Rough figures, taken from calculations and perturbed at random

sapphire (Al2O3), C on Al's site next to Si on Al's site / approximate HSE06 / binding energy (positive if they attract) (C_Al(0) + Si_Al(+1) → C_Al–Si_Al(+1)) 1.04 eV
cubic BN, Be-on-B substitution with a vacant N site as its nearest neighbour / approximate HSE06 (remark: v_N can rearrange into a lower defect) / binding energy at E_F = the valence band's top 2.47 eV
monoclinic HfO2, La on Hf's site next to interstitial F / approximate HSE06 (remark: the host may rearrange around La_Hf–F_i(+1); a lower state of La_Hf–F_i(+1) may be missing; the host may rearrange around La_Hf–F_i(0)) / E(+1/0) − E_VBM 0.13 eV
BAs, +2 state of interstitially diffusing Hf, zinc-blende / approximate r2SCAN / migration energy (in all three dimensions) 2.4 eV